Estimates, from a fitted model

# ML-estimated fundamental band gap [eV]; ML-estimated Debye temperature [kelvin]; ML-estimated thermal conductivity [W/(m K)]; ML-estimated melting temperature T_m [K]
AlLiS2 = 4.8 420 10.4 1498
Fe1 Mg1 O1 Se1 = 1.9 321 3.97 1672
CdSe0.93S0.07 = 1.7 184 4.27 1468
Cl1 In1 O3 Sr2 = 3.8 343 2.76 1787
Ga2 Ge3 H6 O12 = 5.3 384 3.79 950
Cs2 Li1 Nb1 Se4 = 2.4 133 0.73 1075
Cd2 Ge3 Pb4 S12 = 2.1 208 0.71 1071
Ge1 Pr1 Rb1 Se4 = 2.3 172 0.78 1202
Ag5 Cs1 P2 S8 = 2.6 191 0.258 960
K2AgInCl6 = 3.6 185 0.65 728
As1 Cd1 O5 Ta1 = 3.6 323 1.65 1355
Gd0.95Dy0.05FeO3 = 2.2 475 4.38 2029
MoO1.92Se0.08 = 1.2 546 11.2 1769
Na0.06Li0.94GaSe2 = 3.2 252 3.79 1125
Ba2CoOsO6 (P21/c) = 0.53 318 2.14 1634
monoclinic S6 Sn2 Ti1 (C2/m) = 1.2 263 2.32 1086